# Properties predicted by machine learning for real and hypothetical materials (not first-principles results)

- glassy barium niobium oxynitride (Ba₀.₇₁Nb₀.₂₉O₁.₀₀₈N₀.₂₈₄): ML-r2SCAN with HSE06's shift (remark: a learned potential made the glass; this method failed a lab check) estimated Eg (Tauc) 3.57 eV
- glassy boron bismuth oxide (Bi/(B+Bi) = 0.24): ML-r2SCAN with HSE06's shift (remark: a learned potential made the glass; this method failed a lab check) estimated Eg (Tauc) 4.64 eV
- glassy tin germanium zirconium oxide (Ge/(Sn+Ge+Zr) = 0.1, Zr/(Sn+Ge+Zr) = 0.09): ML-r2SCAN with HSE06's shift (remark: a learned potential made the glass; this method failed a lab check) estimated Eg (Tauc) 2.59 eV
- amorphous Si11S34As55: ML-r2SCAN with HSE06's shift (remark: a learned potential made the glass; this method failed a lab check) estimated Eg (Tauc) 1.51 eV